Crystal, Space group, Case, Theory, Result
Sn3Ge3Te4Se14, "C2/c, #15", -, ML-r2SCAN meta-GGA, "average lattice thermal conductivity κ_L at 300 K without isotope scattering (Boltzmann transport equation, r2SCAN) 0.63 W/(m K)"
Bi3SbTe6, "R3m, #160", at T = 300 K, ML-r2SCAN meta-GGA, κ_L (isotopically pure) 1.16 W/(m K)
CaThTaSbO8, P-1, -, ML-r2SCAN meta-GGA, "average lattice thermal conductivity κ_L at 300 K without isotope scattering (Boltzmann transport equation, r2SCAN) 2.70 W/(m K)"
defect chalcopyrite zinc aluminum telluride, -, -, ML-r2SCAN meta-GGA, "average lattice thermal conductivity κ_L at 300 K without isotope scattering (Boltzmann transport equation, r2SCAN) 6.3 W/(m K)"
K6MgMn2Sn3O12, "I-4, #82", at T = 300 K, ML-r2SCAN meta-GGA, κ_L (isotopically pure) 1.32 W/(m K)
PdGeS3, C2/m, at 300 K, ML-r2SCAN+rVV10, κ_L (isotopically pure) 16.0 W/(m K)
Zn2SnSe4, "I-42m, #121", -, ML-r2SCAN+rVV10, "average lattice thermal conductivity κ_L at 300 K without isotope scattering (Boltzmann transport equation, r2SCAN) 6.5 W/(m K)"
In2Cr3O12, "Pbcn, #60", at T = 300 K, ML-r2SCAN meta-GGA, κ_L (isotopically pure) 1.17 W/(m K)
Cu12Ti5O16, "I23, #197", at T = 300 K, ML-r2SCAN meta-GGA, κ_L (isotopically pure) 1.20 W/(m K)
ZnWO4, C2/m, at 300 K, ML-r2SCAN meta-GGA, κ_L (isotopically pure) 2.21 W/(m K)
ordered MgAl1.75In0.25O4, "P-1, #2", at T = 300 K, ML-r2SCAN+rVV10, κ_L (isotopically pure) 14.7 W/(m K)
K4HfO4, "P-1, #2", at T = 300 K, ML-r2SCAN meta-GGA, κ_L (isotopically pure) 1.40 W/(m K)